Machine-learning estimates (not first-principles results):

trigonal HfNa2O8P2 (P-3, trigonal) / ML-r²SCAN (remark: without LO-TO splitting) / highest zone-center phonon frequency 1214 cm-1
MgCdGe2As4 (I-4), Ta on Mg's site / ML-r2SCAN+rVV10 with HSE06 band edges (remark: further charges may be stable) / transition level above valence band (+1/0) 0.91 eV
Sr2ZnCr3WO10 (P212121) / ML-DD-r2SCANH with spin-orbit coupling / estimated band gap 3.27 eV
rhombohedral Sc10Pt5Au3Se12 (scandium platinum gold selenide) (R-3m, rhombohedral) / ML-r²SCAN / bulk modulus 89 GPa